Output of a DFT surrogate for possibly hypothetical materials:

According to ML-r2SCAN+U+rVV10, VF3 (P-1) (remark: without LO-TO splitting) has a maximum zone-center phonon frequency (no LO-TO splitting) of 625 cm-1.

According to ML-HSE06 hybrid DFT, LGS (P3) has a predicted VBM–CBM gap of 5.51 eV.

At the ML-r2SCAN meta-GGA level, AlRuO4 (Cmmm) shows a shear modulus of 119 GPa.

According to ML-r2SCAN meta-GGA, Ti4MoTe4 (I4/m) has a plasma frequency of 1.53 eV.

According to ML-r2SCAN meta-GGA, a-SiO2 with a crystalline Ru3Ta overlayer (remark: a learned potential made the glass) has a work of separation W_sep without relaxation of 1.52 J/m^2.

At the ML-r2SCAN meta-GGA level, MgMn(AsO4)F (C2/c) shows a ΔE_f of -2.25 eV/atom.

At the ML-HSE06 hybrid DFT level, the (111) NaYb(BH4)4 surface (P4_2/mmc) (from the bulk band edges) shows a valence band maximum below the vacuum level of 8.81 eV.

At the ML-r2SCAN with hybrid band edges level, a-Si0.9Ho0.1O1.95/4H-SiC (remark: a learned potential made the glass; this method failed a lab check; 4f levels left out) shows a CBO (Si0.9Ho0.1O1.95 relative to 4H-SiC) of 2.66 eV.